thomsenolite (NaCaAlF₆·H₂O) / ML-DFT (r2SCAN) / highest polar longitudinal optical phonon frequency: 3654 cm⁻¹